Output of a DFT surrogate for materials that may not exist:

crystal; functional; remark; interfacial work of separation [J/m2]
Ir (111)/V2C (111) stack; ML-r2SCAN+rVV10; this method failed a lab check; 4.52